{"compound": "melt-quenched amorphous B23W28Zr49", "method": "ML-r2SCAN", "remark": "a learned potential made the glass; the modulus is about 15% above a fully relaxed glass's", "elastic modulus (E) [GPa]": 129}
{"compound": "glassy Ge24S28Se23Te25", "method": "ML-r²SCAN+rVV10", "remark": "a learned potential made the glass", "elastic modulus (E) [GPa]": 15.9}
{"compound": "glassy C0.51B0.4Si0.09 (density 2.527 g/cm³)", "method": "ML-r²SCAN+rVV10", "remark": "a learned potential made the glass", "elastic modulus (E) [GPa]": 300}
{"compound": "glassy Al12Co10Si73Zr5", "method": "ML-r2SCAN", "remark": "a learned potential made the glass; the modulus is about 15% above a fully relaxed glass's", "elastic modulus (E) [GPa]": 117}
{"compound": "amorphous Ir84Nb16 oxynitride with 20% N", "method": "ML-r²SCAN+rVV10", "remark": "a learned potential made the glass", "elastic modulus (E) [GPa]": 104}
{"compound": "glassy Co7N32Ti61", "method": "ML-r2SCAN", "remark": "a learned potential made the glass; the modulus is about 15% above a fully relaxed glass's", "elastic modulus (E) [GPa]": 190}
{"compound": "glassy Hf0.65Ga0.15La0.13Ta0.07O1.895", "method": "ML-r²SCAN+rVV10", "remark": "a learned potential made the glass", "elastic modulus (E) [GPa]": 128}
{"compound": "glassy Si0.45N0.24C0.2H0.11 (density 2.983 g/cm³)", "method": "ML-r²SCAN+rVV10", "remark": "a learned potential made the glass", "elastic modulus (E) [GPa]": 279}
{"compound": "glassy Ga0.97La0.03O1.5", "method": "ML-r²SCAN+rVV10", "remark": "a learned potential made the glass", "elastic modulus (E) [GPa]": 115}
{"compound": "amorphous Zn83In17 oxide", "method": "ML-r²SCAN+rVV10", "remark": "a learned potential made the glass", "elastic modulus (E) [GPa]": 93}
{"compound": "melt-quenched amorphous Al19Co71Y10", "method": "ML-r2SCAN", "remark": "a learned potential made the glass; the modulus is about 15% above a fully relaxed glass's", "elastic modulus (E) [GPa]": 121}
{"compound": "glassy Zn0.68W0.19Ga0.13O1.445", "method": "ML-r²SCAN+rVV10", "remark": "a learned potential made the glass", "elastic modulus (E) [GPa]": 72}
{"compound": "amorphous Zn39Ga32In29 oxide", "method": "ML-r²SCAN+rVV10", "remark": "a learned potential made the glass", "elastic modulus (E) [GPa]": 101}
{"compound": "glassy As48Si9Te43", "method": "ML-r²SCAN+rVV10", "remark": "a learned potential made the glass", "elastic modulus (E) [GPa]": 20.6}
{"compound": "glassy Sn0.43Zn0.36Si0.15In0.06O1.61", "method": "ML-r²SCAN+rVV10", "remark": "a learned potential made the glass", "elastic modulus (E) [GPa]": 107}
{"compound": "glassy H9Mn60Si31 (density 2.629 g/cm³)", "method": "ML-r²SCAN+rVV10", "remark": "a learned potential made the glass", "elastic modulus (E) [GPa]": 189}